Estimated by a model fitted to DFT

monoclinic ZrO2 (P21/c), single Zr vacancy with C on the O sublattice as its nearest neighbour | estimated HSE06 | binding energy (positive if they attract) (C_O(-2) + v_Zr(-4) → C_O–v_Zr(-6)) -1.48 eV